Approximate values from a learned model for real and hypothetical materials.

Calculations on SrCd2SnSe4 in P-1 with ML-r2SCAN+rVV10 and r2SCAN yield a highest polar LO phonon frequency of 206 cm⁻¹.
Calculations on Cs2CaCdBi2 in P-4m2 with ML-r2SCAN+rVV10 and r2SCAN yield a highest polar LO phonon frequency of 181 cm⁻¹.
With ML-r2SCAN, we obtain for tetragonal FNa₅O₁₆Si₄Tb₄ in I4̄, no. 82 a highest polar LO phonon frequency of 1045 cm⁻¹.
With ML-r2SCAN+U and HSE06, we obtain for monoclinic LiMnMoO₇S in P2/m, no. 10 a highest polar LO phonon frequency of 1193 cm⁻¹.
With ML-r2SCAN, we obtain for monoclinic Bi₅LiO₁₃SW₂ in C2, no. 5 a highest polar LO phonon frequency of 911 cm⁻¹.
With ML-r2SCAN, we obtain for orthorhombic Ba₂O₇Ta₂ in Cmc2₁, no. 36 a highest polar LO phonon frequency of 861 cm⁻¹.
With ML-r2SCAN, we obtain for trigonal Mg₂O₈RaV₂ in P3̄, no. 147 a highest polar LO phonon frequency of 1007 cm⁻¹.
With ML-r2SCAN and r2SCAN+rVV10, we obtain for orthorhombic ErFeSe in Pnma, no. 62 a highest polar LO phonon frequency of 253 cm⁻¹.
With ML-r2SCAN+rVV10 and r2SCAN, we obtain for La3InS6 in P21212 a highest polar LO phonon frequency of 350 cm⁻¹.
With ML-r2SCAN, we obtain for monoclinic As₃Hg₂PTi₂ in C2, no. 5 a highest polar LO phonon frequency of 370 cm⁻¹.
Calculations on orthorhombic H₁₁C₁₄SBr₂N₇ in Amm2, no. 38 with ML-r2SCAN yield a highest polar LO phonon frequency of 3332 cm⁻¹.
Calculations on monoclinic BaNiSe₄Sr₂ in P2/m, no. 10 with ML-r2SCAN and r2SCAN+rVV10 yield a highest polar LO phonon frequency of 227 cm⁻¹.